| Formula | Functional | Interface energy E<sub>int</sub> [J/m^2] |
|---|---|---|
| PdBi<sub>2</sub> on top of SiGe(001) | ML-DFT (r2SCAN) | 0.60 |
| Ni<sub>3</sub>Sb on top of InP(001) | ML-DFT (r2SCAN) | 0.38 |
| HfC on top of GaAs(001) | ML-DFT (r2SCAN) | 0.75 |
| Nb3Pt on GaN(10-10) | ML-DFT (r2SCAN) | 1.31 |
| ZrRh3 on Ge(111) | ML-DFT (r2SCAN) | 0.02 |
| ErAu<sub>2</sub> on top of 3C-SiC(001) | ML-DFT (r2SCAN) | 1.77 |
| V3Ir on diamond(111) | ML-DFT (r2SCAN) | 3.58 |
| YIr<sub>2</sub> on top of 6H-SiC(0001) | ML-DFT (r2SCAN) | 1.26 |